Estimates, from a fitted model

Columns: ML-estimated average volume per atom [Å³]; ML-estimated formation enthalpy [eV atom⁻¹]
BiMgPSe (#160): 24.6 -0.62
Nb4Te12Br0.08I0.92: 29.7 -0.41
AgGaSc: 18.29 -0.51
Ta2Li3S11 (#14): 19.84 -0.94
Al17Ge2C4: 14.84 -0.12
Sn2Sr3B6O16: 11.54 -2.77
CsCoC4O4: 19.93 -0.93
Pr0.95Nd0.05BrO: 20.7 -3.29
CrV2O6 (#14): 11.90 -2.40
ZnZr3La2O10: 13.33 -3.57
RuFeSbO6: 10.78 -1.49
VNb2Ba3O9: 13.42 -3.15
InH5CsOF4: 13.35 -1.69
Bi3F19Pb5: 15.52 -2.34
MoGa2H6ClS2O: 14.79 -0.60
NaIrSe2O8: 13.36 -1.00